formula, theory, remark, material density [g cm⁻³]
non-crystalline La-Al-Si-O (cation ratio La:Al:Si = 58:38:4), ML-r2SCAN+rVV10, a learned potential made the glass, 5.18
"non-crystalline cobalt-zirconium-niobium-nitrogen (28 at.% Co, 15 at.% Zr, 10 at.% Nb and 47 at.% N)", ML-DFT (r2SCAN), a learned potential made the glass, 6.51
amorphous Si35Ba31Co19Nb15 oxide, ML-r2SCAN+rVV10, a learned potential made the glass, 4.31
non-crystalline Si32.2Al1.8Ti1.8O51.4N12.8, ML-r2SCAN+rVV10, a learned potential made the glass, 2.51